Q: What does ML-r2SCAN give for amorphous 63.9SiO<sub>2</sub>-29.9Y<sub>2</sub>O<sub>3</sub>-6.1Al<sub>2</sub>O<sub>3</sub> (mol%) (remark: a learned potential made the glass)?
A: The formation energy is -3.34 eV/atom.

Q: What does ML-r2SCAN give for amorphous Si78Sr15Al7 oxide (remark: a learned potential made the glass)?
A: The formation energy is -3.00 eV/atom.

Q: What does ML-r2SCAN give for amorphous Y45Si41Mg8Ti6 oxide (remark: a learned potential made the glass)?
A: The formation energy is -3.36 eV/atom.

Task: estimate the ML-r2SCAN result for amorphous As87La13 oxide (remark: a learned potential made the glass).
Answer: formation energy -2.02 eV/atom

Q: What does ML-r2SCAN give for amorphous 75.3SiO<sub>2</sub>-9Y<sub>2</sub>O<sub>3</sub>-12.4TiO<sub>2</sub>-3.4La<sub>2</sub>O<sub>3</sub> (mol%) (remark: a learned potential made the glass)?
A: The formation energy is -3.12 eV/atom.

Q: What does ML-r2SCAN+D3 give for amorphous Ge17Sb3Te80 (remark: a learned potential made the glass)?
A: The formation energy is 0.08 eV/atom.

Q: What does ML-r2SCAN+D3 give for a-As<sub>30</sub>Te<sub>70</sub> (remark: a learned potential made the glass)?
A: The formation energy is 0.12 eV/atom.

Q: What does ML-r2SCAN give for a-Si<sub>0.71</sub>Mg<sub>0.29</sub>O<sub>1.181</sub>N<sub>0.353</sub> (remark: a learned potential made the glass)?
A: The formation energy is -2.43 eV/atom.